However they are worded, all statements below give machine-learned estimates of the named method's results, not calculations or measurements. Some random noise has been added.

ML-r2SCAN puts the relaxed separation energy per unit area for Sb(0001) in contact with CoSi2(110) (fluorite structure) across an interface containing 2.5e14 atoms/cm² of F (remark: not checked against measurements) at 0.77 J/m2.
When La(001) in contact with anti-CdI2-type Nb2C(01-11) across an interface containing 6.6e14 atoms/cm² of F (remark: not checked against measurements) is treated with ML-r2SCAN, the relaxed work of separation (impurity left on the energetically preferred surface) is about 1.8 J/m2.
The value we adopt for the ML-r2SCAN relaxed work of separation of the Cu(111)-on-N-ended tungsten carbide-type TaN(0001) interface carrying 7.7 atoms/nm² of H (remark: not checked against measurements) is about 0.4 J/m².
ML-r2SCAN+rVV10 | Be(0001) in contact with Mo-ended rhombohedral MoB2-type MoB2(0001) across an interface containing Si at a coverage of 0.14 ML (remark: this method has passed no lab check, and failed one on pairs that react) | relaxed separation energy per unit area | 3.1 J/m²
Here the relaxed film-substrate work of separation for a film of Ni(111) on ZrO2(100) (polar orthorhombic hafnia structure) with S at 7.8 atoms per nm² at the interface (remark: this method failed a lab check: a work of adhesion's change between two substrates) is given by ML-r2SCAN+rVV10 as 0.4 J/m2.
Here the relaxed adhesion energy (work per area to split the interface, minimized over which surface keeps the impurity) for a layer of Sn(100) on a substrate of KCl(001) (rock salt structure) with P at 1/3 monolayer coverage sandwiched between them (remark: this method failed a lab check: a work of adhesion's change between two substrates) is given by ML-r2SCAN+rVV10 as 0.3 J/m².
We consider the Sn(100)-on-Si3N4(0001) (β-silicon nitride structure) interface carrying S at a dose of 3.3e14 cm^-2 (remark: this method failed its lab check), for which the ML-r2SCAN+rVV10 impurity-modified work of separation is about 0.91 J/m².
The ML-r2SCAN+rVV10 value of the separation energy per unit area (after relaxation, impurity kept on the side that minimizes the energy) for Y(0001) deposited over 7.2 atoms of B per square nanometre on Ta2C(01-11) (anti-CdI2 structure) (remark: this method has passed no lab check, and failed one on pairs that react) is 3.9 J/m2.
Evaluating the work of separation (relaxed, with the impurity staying on whichever surface gives the lower energy) for SnO2(110) (rutile structure) coated with Cu(001), with Cl impurities at 8.2e14 cm⁻² at the boundary (remark: this method failed a lab check: a work of adhesion's change between two substrates) with ML-r2SCAN+rVV10 gives 0.39 J/m2.
The ML-r2SCAN+rVV10 functional places the work of separation (relaxed separated slabs minus the joined interface, per unit area, with the impurity on its preferred side) for the Na(110)/litharge-type SnO(001) stack with 2.6e14 N atoms per square centimetre between the layers (remark: this method failed a lab check: a work of adhesion's change between two substrates) at 0.5 J/m2.
With the ML-r2SCAN+rVV10 functional, the work of separation (relaxed separated slabs minus the joined interface, per unit area, with the impurity on its preferred side) for Pb(001) deposited over B at 11.4 atoms per nm² on NiSi(111) (MnP structure) (remark: this method has passed no lab check, and failed one on pairs that react) works out to 0.82 J/m2.
[ML-r2SCAN] The relaxed interfacial work of separation for the interface between K(110) and Si-ended X1 oxyorthosilicate-type La2SiO5(010) containing 11.3 atoms of F per square nanometre (remark: not checked against measurements) is about 0.05 J/m².
For the Sb(0001)-on-B-type pentoxide-type Ta2O5(100) interface carrying 6.6e14 Cl atoms per square centimetre (remark: not checked against measurements), we find the ML-r2SCAN film-substrate work of separation (including relaxation, with the impurity remaining on the surface where it is more stable) to be 0.1 J/m².
With ML-r2SCAN+rVV10, the separation energy per unit area (after relaxation, impurity kept on the side that minimizes the energy) for Ir(111) on rock salt-type KCl(001) with C at a dose of 4.1e14 cm^-2 where the two meet (remark: this method failed a lab check: a work of adhesion's change between two substrates) is 0.36 J/m².
Question: For a layer of Ni(001) on a substrate of HfO2(001) (baddeleyite structure) with S impurities at 5.7e14 cm⁻² sandwiched between them (remark: not checked against measurements), what is the impurity-modified work of separation in ML-r2SCAN? Answer: 0.0 J/m².
For the Fe(110)/NaCl(110) (rock salt structure) boundary decorated with an amount of H equivalent to 0.58 ML (remark: this method failed a lab check: a work of adhesion's change between two substrates), the work of separation (relaxed separated slabs minus the joined interface, per unit area, with the impurity on its preferred side) at the ML-r2SCAN+rVV10 level of theory is about 0.6 J/m².
For the Rh(111)/orthorhombic perovskite-type SrHfO3(001) interface with 5.3e14 N atoms per square centimetre (remark: not checked against measurements), the relaxed separation energy per unit area expected from ML-r2SCAN is about 0.7 J/m².
